Estimated by a model fitted to DFT

## baddeleyite-type HfO2, Sn_Hf-C_Hf pair
ML-estimated HSE06 results
remark: shallow levels aren't counted
transition level above valence band (+3/+2): 0.3 eV